* ZnBeBa$_4$Sb$_4$ (R3): ML-r2SCAN+rVV10 linear pressure coefficient of E$_g$ -40 meV/GPa
* PtNi$_8$Cu$_3$Co$_{12}$ (P2/m): ML-r²SCAN absorptive part ε$_2$ of the complex permittivity for 633 nm light 22.5
* PtSc$_7$ (P-6m2): ML-r²SCAN electronic DOS g(E$_F$) 0.93 per eV per atom
* MnSiTe (P4/nmm): ML-r2SCAN+rVV10 average acoustic velocity 2.40 km s⁻¹
* GaSb (100)/AlP (100) interface: ML-r2SCAN+rVV10 shortest distance across the interface 2.39 Å
* Ga4SnSe7 (Pc), Ga vacancy, in the growth that favours it most: ML-r2SCAN+rVV10 with HSE06 band edges (remark: further charges may be stable) formation energy (charge -1, Fermi level at VBM) 2.49 eV
* Ni2Ce3O8 (P31c): ML-r2SCAN+U largest atomic magnetic moment 1.66 μB
* MnFeAu$_2$O$_4$ (P-3m1): ML-r2SCAN+U energy offset of the next same-spin conduction band 0.11 eV